Properties predicted by machine learning for possibly hypothetical materials (not calculations).

Ca2Cu12Zn5 (space group R-3m), (11-23) surface by ML-DFT (r2SCAN) => WF 3.9 eV